Formula  Space group  Case  Method  Remark  Formation energy with the Fermi level at midgap [eV]
NaCaSiO3(OH)  P21  Li on Ca's site, in the growth that favours it most  ML-r2SCAN with HSE06 band edges  further charges may be stable  0.46
Ba$_{4}$MgSi$_{2}$N$_{6}$  Fddd  point defect $\mathrm{V_{Si}}$, in the growth regime where the defect forms most readily  ML-r2SCAN with HSE06 band edges  further charges may be stable  3.44